README: all listed values are machine-learned estimates of what the stated method would give and should not be cited as calculations or measurements. Some random noise has been added.

Our estimated DFT (r2SCAN) estimate of the relaxed separation work (lower of the values for leaving the impurity on the film or on the substrate) for La(111) deposited over Cr at 1.50 monolayer coverage on Hf-terminated SrHfO3(010) (remark: not checked against measurements) is 1.03 J m⁻².
For one Mg atom in place of a host Si atom at the Cu/Si(001) interface (remark: an idealized interface), the dopant segregation energy (best interface site relative to the semiconductor interior, negative if the interface is preferred) at the estimated DFT (r2SCAN) level of theory is -1.9 eV.
The estimated r2SCAN+rVV10 prediction for the work of adhesion (energy per area to part the interface into relaxed surfaces, leaving the impurity where the energy is lower) of the Sn(100)/C54-structured TiSi2(010) boundary decorated with 8.2 F atoms per square nanometre (remark: this method has passed no lab check, and failed one on pairs that react) is 0.51 J m⁻².
Method: estimated DFT (r2SCAN); property: interfacial dopant segregation energy; structure: a substitutional Se atom where NiSi2 (fluorite type) meets Ge(110) (remark: an idealized interface); value: -1.6 eV.
According to estimated hybrid DFT (HSE06), the binding energy (positive if they attract) (between neutral defects) for $\mathrm{Sb_{F}}$-$\mathrm{Hf_{i}}$ in cubic CaF$_{2}$ equals about 5.3 eV.
For reference, the estimated DFT (r2SCAN) segregation energy (minimum dopant energy over interface sites minus its energy within the semiconductor) for an interface between Ir (fcc) and SiGe(110) containing a single Al atom replacing Si (remark: an idealized interface) is about -1.3 eV.
Note on a vacancy whose nearest neighbours include three C and one Ga in diamond cubic Si (Fd-3m): total complex binding energy (summed formation energies of the neutral constituents minus that of the neutral cluster) with estimated hybrid DFT (HSE06) is 2.7 eV.
The estimated hybrid DFT (HSE06) result for the association energy (neutral defects, isolated defects minus complex) of interstitial B next to interstitial Ni in MgO (Fm-3m) is about 3.4 eV.
Estimated hybrid DFT (HSE06) binding energy (positive if they attract) (between neutral defects) for a Zn–vacancy defect pair (Zn_{i}–V_{Sr}) in tetragonal TiSrO3 (No. 140): 5.76 eV.
At the estimated DFT (r2SCAN) level, the energy of segregation (dopant at the optimal interface site minus dopant in the semiconductor) for an interface between Sc2Pt and Si(111) containing Zn occupying one Si site (remark: an idealized interface) is -0.98 eV.
With estimated DFT (r2SCAN), the segregation energy (final minus initial energy as the dopant leaves the semiconductor interior for the best interface site) for the Ru_i defect at the Si(111) face beneath a layer of Ga (α-gallium) (remark: an idealized interface) is -2.1 eV.
Our estimated DFT (r2SCAN) estimate of the segregation energy (final minus initial energy as the dopant leaves the semiconductor interior for the best interface site) for a single In atom replacing Ge where Zr (hcp) meets Ge(111) (remark: an idealized interface) is -1.2 eV.
At the estimated r2SCAN+rVV10 level, the interfacial work of separation for the Nb(110)/Si-terminated La2SiO5(010) stack with 0.44 ML of Cl between the layers (remark: this method failed a lab check: a work of adhesion's change between two substrates) is 0.54 J m⁻².
If you need the segregation energy for the TiOs/Si(111) interface with P substituting for Si (remark: an idealized interface), estimated DFT (r2SCAN) gives -0.9 eV.
The estimated DFT (r2SCAN) result for the work of adhesion (energy per area to part the interface into relaxed surfaces, leaving the impurity where the energy is lower) of K(110) on Ta-terminated tungsten carbide-structured TaN(0001) with S impurities at 5.0e14 cm⁻² trapped beneath the film (remark: not checked against measurements) is 1.25 J m⁻².
For the fluorine-fluorine pair (F_i–F_i) in diamond-cubic Ge (Fd-3m), the estimated hybrid DFT (HSE06) binding energy (positive if they attract) (between neutral defects) is 0.7 eV.
Applied to a film of TiN(001) on rock salt-structured TaN(110) with S at an areal density of 3.7 nm^-2 at the interface (remark: not checked against measurements), estimated DFT (r2SCAN) gives the relaxed separation energy per unit area as 0.3 J m⁻².
For the Sn(100)-on-CoSi2(111) interface carrying 0.83 ML of F (remark: not checked against measurements), the work of adhesion (energy per area to part the interface into relaxed surfaces, leaving the impurity where the energy is lower) at the estimated DFT (r2SCAN) level of theory is 0.12 J m⁻².
